Surrogate-model predictions

At the ML-estimated DFT-HSE06 level, O on C's site next to interstitial Ni in C [Fd-3m] shows an E_bind (energy released on pairing) for (O_C-Ni_i)′ formed from O_C′ + Ni_i^{×} of 3.4 eV.

At the ML-estimated DFT-HSE06 level, a defect pair of gold on a lattice site and gold on a lattice site (AuSi–AuSi) in diamond cubic Si [Fd-3m, cubic] shows an E_bind (energy released on pairing) for EF at the VBM of 1.26 eV.

At the ML-predicted DFT-HSE06 level, a defect pair of yttrium at the tungsten position and germanium at the tungsten position (YW–GeW) in 2H-WS2 shows an E_bind (energy released on pairing) for (Ge_W-Y_W)′′ formed from Ge_W′ + Y_W′ of 0.01 eV.

At the ML-predicted DFT-HSE06 level, a defect pair of interstitial iron and calcium at the scandium position (Fe_i–Ca_Sc) in cubic Sc2O3 [Ia-3, cubic] shows an E_bind (energy released on pairing) for (Ca_Sc-Fe_i)′ formed from Ca_Sc′ + Fe_i^{×} of 0.22 eV.

At the surrogate DFT-HSE06 level, Co on Si's site next to interstitial Fe in 4H-SiC [P63mc] shows an E_bind (energy released on pairing) for (Co_Si-Fe_i)^{•} formed from Co_Si^{×} + Fe_i^{•} of 1.34 eV.

According to ML-DFT-HSE06, a defect pair of interstitial vanadium and oxygen at the selenium position in 2H-WSe2 has an E_bind (energy released on pairing) for (O_Se-vanadium_i)^{•} formed from O_Se^{×} + vanadium_i^{•} of 0.13 eV.

According to estimated DFT-HSE06, vacancy-assisted diffusion of substitutional sulfur on tellurium sites in zinc-blende ZnTe (-2 charge state) has a migration barrier of 2.18 eV.

According to ML-estimated DFT-HSE06, Se on P's site next to Y on In's site in zinc-blende InP [F-43m] has an E_bind (energy released on pairing) for (Se_P-Y_In)^{•} formed from Se_P^{•} + Y_In^{×} of 0.08 eV.

According to ML-estimated DFT-HSE06, a defect pair of antimony at the aluminum position and carbon at the oxygen position (SbAl–CO) in theta-Al2O3 [C2/m, monoclinic] (remark: shallow levels aren't counted) has a (6+/5+) CTL above the VBM of 0.53 eV.

According to estimated DFT-HSE06, a defect pair of tin at the aluminum position and calcium at the aluminum position (SnAl–CaAl) in wurtzite AlN (remark: shallow levels aren't counted) has a (2+/+) CTL above the VBM of 0.11 eV.

At the ML-estimated DFT-HSE06 level, a defect pair of interstitial hydrogen and zirconium at the silicon position (H_i–Zr_Si) in beta-Si3N4 [P63/m, hexagonal] shows an E_bind (energy released on pairing) for (Zr_Si-H_i)′′′ formed from Zr_Si′′ + H_i′ of -0.15 eV.

According to ML-predicted DFT-HSE06, Be on Hf's site next to In on Hf's site in monoclinic HfO2 [P21/c] has an E_bind (energy released on pairing) for neutral defects of 1.25 eV.

At the surrogate DFT-HSE06 level, a defect pair of tantalum at the tin position and carbon at the oxygen position (TaSn–CO) in tetragonal rutile SnO2 shows an E_bind (energy released on pairing) for (C_O-Ta_Sn)^{×} formed from C_O′ + Ta_Sn^{•} of 0.44 eV.

At the ML-estimated DFT-r2SCAN level, interstitial boron (B_i) diffusion in rutile GeO2 (+1 charge state) shows a migration barrier of 1.46 eV.

According to surrogate DFT-HSE06, a defect pair of magnesium at the gallium position and potassium at the gallium position (MgGa–KGa) in zinc-blende GaAs [F-43m, cubic] has an E_bind (energy released on pairing) for (K_Ga-Mg_Ga)′′ formed from K_Ga′ + Mg_Ga′ of -0.08 eV.

At the ML-predicted DFT-HSE06 level, a defect pair of yttrium at the indium position and nitrogen at the oxygen position (YIn–NO) in cubic In2O3 shows an E_bind (energy released on pairing) for (N_O-Y_In)^{••••} formed from N_O^{••••} + Y_In^{×} of -0.19 eV.

At the ML-estimated DFT-HSE06 level, Mg on Ca's site next to interstitial H in CaF2 [Fm-3m] (remark: shallow levels aren't counted) shows a (+/-) CTL above the VBM of 6.05 eV.

At the ML-DFT-HSE06 level, F on Se's site next to In on Zn's site in zinc-blende ZnSe [F-43m] shows an E_bind (energy released on pairing) for neutral defects of 1.43 eV.

According to ML-predicted DFT-HSE06, a defect pair of interstitial cobalt and carbon at the lanthanum position (Co_i–C_La) in hexagonal La2O3 [P-3m1, trigonal] has an E_bind (energy released on pairing) for neutral defects of 2.63 eV.

According to surrogate DFT-r2SCAN, interstitial cobalt (Co_i) diffusion in monoclinic ZrO2 (neutral) has a migration barrier of 2.05 eV.

According to ML-DFT-HSE06, a defect pair of hafnium at the gallium position and chlorine at the nitrogen position (HfGa–ClN) in wurtzite GaN (remark: shallow levels aren't counted) has a (3+/+) CTL above the VBM of 2.39 eV.

According to surrogate DFT-HSE06, a defect pair of interstitial manganese and beryllium at the gallium position (Mn_i–Be_Ga) in monoclinic Ga2O3 (remark: shallow levels aren't counted) has a (+/0) CTL above the VBM of 3.24 eV.

At the ML-estimated DFT-HSE06 level, a defect pair of interstitial iron and phosphorus at the silicon position (Fe_i–P_Si) in zinc-blende Si0.5Ge0.5 (chemically ordered alloy) (remark: shallow levels aren't counted) shows a (2+/+) CTL above the VBM of 0.15 eV.

According to ML-DFT-HSE06, a defect pair of zinc at the hafnium position and lithium at the zirconium position (ZnHf–LiZr) in ordered Hf0.5Zr0.5O2 [Pc, monoclinic] (chemically ordered alloy) (remark: shallow levels aren't counted) has a (2-/3-) CTL above the VBM of 1.74 eV.

According to ML-DFT-HSE06, Zn on Ge's site next to interstitial vanadium (V, which isn't a vacancy) in diamond-cubic Ge [Fd-3m] (remark: shallow levels aren't counted) has a (+/0) CTL above the VBM of 0.08 eV.

At the ML-DFT-HSE06 level, N on B's site next to Zn on B's site in h-BN [P63/mmc] (remark: shallow levels aren't counted) shows a (+/0) CTL above the VBM of 1.55 eV.

At the estimated DFT-r2SCAN level, Sb migration by the interstitial mechanism in BAs [F-43m] (zinc-blende, charge -1) shows a migration barrier of 1.64 eV.

At the ML-DFT-HSE06 level, a defect pair of interstitial sodium and interstitial sodium (Na_i–Na_i) in low quartz (SiO2) shows an E_bind (energy released on pairing) for neutral defects of 3.46 eV.

According to ML-DFT-HSE06, interstitial ruthenium (Ru_i) diffusion in ordered zinc-blende In0.5Ga0.5As (+1 charge state) has a migration barrier of 0.6 eV.

At the ML-predicted DFT-HSE06 level, a defect pair of germanium at the silicon position and aluminum at the silicon position (GeSi–AlSi) in sinoite (Si2N2O) (remark: shallow levels aren't counted) shows a (-/3-) CTL below the CBM of 0.77 eV.

At the estimated DFT-HSE06 level, a defect pair of zirconium at the titanium position and lutetium at the titanium position (ZrTi–LuTi) in rutile (TiO2) (remark: shallow levels aren't counted) shows a (0/-) CTL above the VBM of 0.39 eV.